# Estimates from a network trained on simulations for real and hypothetical materials (not calculations)

We ran ML-DFT-r2SCAN on the (100) surface of MgPd5Sb (P4/mmm) and found that its surface energy is 1.4 J/m2.
We ran ML-DFT-r2SCAN on MnNi5 (Cmmm) and found that its plasma frequency is 5.9 eV.
When the (021) orthorhombic YTeF surface (Cmcm, #63) is calculated with ML-DFT-r2SCAN, the surface energy is 0.4 J/m2.
We ran ML-r²SCAN with HSE06 band edges on ZrNi2Si2 on a GaP(110) substrate (remark: this method failed a lab check) and found that its electron barrier is 1.2 eV.
We ran ML-DFT-HSE06 on silver β-alumina (Al11AgO17) and found that its estimated band gap is 5.0 eV.
We ran ML-HSE06, on the structure from r²SCAN on orthorhombic GaLa3Te6 (Cmc21, #36) and found that its electronic permittivity is 8.0.
When the (102) triclinic NbBiO3 surface (P-1, #2) is calculated with ML-r²SCAN+rVV10, the surface energy is 0.8 J/m2.
We ran ML-r²SCAN+rVV10 on Li2BaGeTe4 (I-42m) (temperature: 300) and found that its mean lattice thermal conductivity with one isotope of each element at 300 K by the Boltzmann equation in r2SCAN is 1.8 W/(m K).
When Li2Al2Si5W2N12 (Pmc21) is calculated with ML-DFT-r2SCAN, the shear modulus is 94 GPa.
We ran ML-r²SCAN on a learned potential's paths on C migration by the vacancy mechanism in Sc8BC7 (C2/m) (path: the easiest) and found that its migration barrier is 1.9 eV.
When orthorhombic GaBe2SbSe5 (Cmc21, #36) (at 300 K) is calculated with ML-r²SCAN+rVV10, the isotopically pure lattice thermal conductivity is 3.2 W/(m K).
When triclinic Cu3K2Ge5O14 (P-1, #2) is calculated with ML-DFT-r2SCAN, the mean electron mass is 10 m_e.
When RhGa on a GaAs(100) substrate is calculated with ML-DFT-r2SCAN, the interface energy is 1.1 J/m².
When monoclinic Mo2AgGaSr3O15 (P21, #4) is calculated with ML-DFT-r2SCAN, the mean electron mass is 11 m_e.
We ran ML-DFT-r2SCAN on Ta and Ba on each other's sites in BaSrYTaO6 (P42/n) (charge: 0) and found that its energy to exchange two nearby atoms is 5.3 eV.
When crystalline W3Ir on HfO2, interfacial oxygen 2 nm⁻² is calculated with ML-DFT-r2SCAN (remark: a learned potential made the glass), the unrelaxed work of separation is 3.1 J/m².
When the (110) orthorhombic Hg2Pd3Ca surface (Cmmm, #65) is calculated with ML-DFT-r2SCAN, the surface energy is 1.0 J/m2.
When Pnnm FeSe2(101) on P-3m1 SrZn2As2(10-11) is calculated with ML-r²SCAN+rVV10 with HSE06 band edges, the valence offset (film less substrate) is -1.0 eV.
We ran ML-r²SCAN with HSE06's shift on amorphous Si85La15 oxynitride with 39% N (remark: a learned potential made the glass; this method failed a lab check) and found that its estimated Tauc gap is 5.1 eV.
When Hf29.7Ta2Si1.3O67 glass is calculated with ML-DFT-r2SCAN (remark: a learned potential made the glass), the static dielectric constant is 19.
We ran ML-r²SCAN with hybrid band edges on Be0.5Hf0.5O0.91N0.39/single-layer WS2 (remark: a learned potential made the glass; this method failed a lab check) and found that its electron barrier is 2.0 eV.
When CuS(0001) (P63/mmc) on GaAsO4(01-12) (P3121) is calculated with ML-r²SCAN+rVV10 with HSE06 band edges (remark: this method failed a lab check), the electron barrier is 1.3 eV.
When the In0.3125Ga0.6875As0.125Sb0.875/GaAs0.25Sb0.75 heterojunction, coherently strained to (001)-oriented InAs0.5Sb0.5 is calculated with ML-HSE06+SOC (remark: this method failed a lab check), the hole barrier from the first layer into the second is -0.1 eV.
When Ra3Sc2IrO9 (P-3m1) (at 300 K) is calculated with ML-DFT-r2SCAN, the isotopically pure lattice thermal conductivity is 6 W/(m K).